Properties predicted by machine learning for real and hypothetical materials (not first-principles results):

Formula	Symmetry	Method	Remark	Result
rhombohedral Be3Ga2Se6	R-3m, #166	ML-r²SCAN	-	shear elastic modulus 19.0 GPa
β-(InxGa1−x)2O3 (x = 0.25)/β-(AlxGa1−x)2O3 (x = 0.75), pseudomorphic on β-Al0.25Ga1.75O3(010)	-	an ML model of a dielectric-dependent hybrid + spin-orbit coupling	this method failed a lab check	valence-band edge of β-In0.5Ga1.5O3 above that of β-Al1.5Ga0.5O3 0.20 eV